Estimated by a model fitted to DFT

When scandium at a hafnium site beside a nitrogen atom occupying an oxygen site in monoclinic HfO2 in P21/c is calculated with surrogate HSE06, the binding energy of the pair in charge state +3 is 1.47 eV.
We ran ML-estimated HSE06 on the As_N-Y_Si pair in beta-Si3N4 in P63/m and found that its stabilization energy of the pair in As_N(+1) + Y_Si(0) → As_N–Y_Si(+1) is 1.99 eV.
We ran surrogate HSE06 on a nearest-neighbor pair of interstitial manganese and substitutional fluorine on the oxygen sublattice in β-Ga2O3 in C2/m and found that its binding energy, neutral complex from neutral partners is 0.08 eV.
We ran ML-estimated HSE06 on the 1NN complex of I occupying one N site with Sb substituting for Al in wurtzite AlN in P63mc and found that its reaction energy gain for I_N(+1) + Sb_Al(0) → I_N–Sb_Al(+1) is 1.19 eV.